Estimates, from a fitted model

HgAg2SnS4 has an ML-estimated band gap of 1.4 eV.